Formula	Space group	Method	Result
TaEuO₄	I4₁/amd	ML-HSE06 hybrid DFT	electronic permittivity 3.69
AuTlS	Pmma	ML-r2SCAN and r2SCAN+rVV10	electronic permittivity 10.3
NiSc₂O₄	P4₂/ncm	ML-HSE06 hybrid DFT	electronic permittivity 4.03
W₂CuAg₂O₈	P1̄	ML-HSE06 hybrid DFT	electronic permittivity 4.70
MgBaSe₂	Cmcm	ML-HSE06 hybrid DFT	electronic permittivity 4.92
V₅Mg₁₁O₁₆	Pm	ML-HSE06, on the structure from r2SCAN+U	electronic permittivity 3.67
ZrMg₂HfY₂La₂O₁₂	P3̄	ML-HSE06 hybrid DFT	electronic permittivity 3.93
Pu₃GeO₈	I4̄2m	ML-r2SCAN meta-GGA	electronic permittivity by r2SCAN 5.51
Rb4ScSi4PdO13	P-1	ML-r2SCAN meta-GGA	electronic permittivity 3.10
CeNH	F4̄3m	ML-r2SCAN meta-GGA	electronic permittivity by r2SCAN 10.7
CrMg₂BaN₄	Pmn2₁	ML-r2SCAN meta-GGA	electronic permittivity 5.85
NaB₃O₅	P2₁2₁2₁	ML-r2SCAN meta-GGA	electronic permittivity 2.38
MoO₃	P1̄	ML-r2SCAN meta-GGA	electronic permittivity by r2SCAN 5.25
K₂CsP	Fm3̄m	ML-r2SCAN meta-GGA	electronic permittivity 5.92
CuBS₂	P4̄m2	ML-r2SCAN and HSE06	electronic permittivity 6.84
MgCs₂SiTe₄	I4̄2m	ML-r2SCAN meta-GGA	electronic permittivity by r2SCAN 5.10
Zn₂MgSe₃	Imm2	ML-r2SCAN meta-GGA	electronic permittivity by r2SCAN 5.54
LiNbB2O6	Pmn21	ML-r2SCAN meta-GGA	electronic permittivity by r2SCAN 3.56
Al₃Sr₃N₅	P1̄	ML-HSE06, on the structure from r2SCAN	electronic permittivity in HSE06 4.65
RbHClF₇	C2/m	ML-r2SCAN meta-GGA	electronic permittivity 2.10
AuScCr₂O₈·2H₂O	P1̄	ML-HSE06 hybrid DFT	electronic permittivity 3.73
BaO	P6₃mc	ML-HSE06 hybrid DFT	electronic permittivity 3.37
TiLiNa₂F₆	P2₁/c	ML-HSE06, on the structure from r2SCAN+U	electronic permittivity 2.06
HfSe₂Cl₂	P4̄2₁c	ML-r2SCAN meta-GGA	electronic permittivity 5.28
Mn₁₀Ti₃Mg₂₀O₃₆	C2/m	ML-HSE06 hybrid DFT	electronic permittivity 3.67
HgH₂Se₂O₆	P2₁/c	ML-r2SCAN meta-GGA	electronic permittivity 3.40
Cu₂Ge₅Zr₄O₂₁	C2	ML-HSE06 hybrid DFT	electronic permittivity 4.54
Sr2YBiO6	R-3	ML-r2SCAN meta-GGA	electronic permittivity by r2SCAN 4.12
CaN₂Br₂	C2/m	ML-r2SCAN meta-GGA	electronic permittivity by r2SCAN 2.54
WSn₃Pb₄O₁₃	R3m	ML-r2SCANh	electronic permittivity 5.17
AlInAg₂Te₄	I4̄	ML-r2SCAN and r2SCAN+rVV10	electronic permittivity 8.5
Hf₂MnBa₃O₉	Cmc2₁	ML-r2SCAN+U and PBEsol+U	electronic permittivity 5.60